Properties predicted by machine learning for possibly hypothetical materials

We ran ML-r2SCAN+rVV10 on the (001) face of HgBe5I12 (#23) and found that its surface energy σ is 0.11 J m⁻².
When the interface between CoNi and HfO2, interfacial oxygen 4.5 nm⁻² is calculated with ML-r²SCAN (remark: a learned potential made the glass), the W_sep (unrelaxed) is 2.61 J m⁻².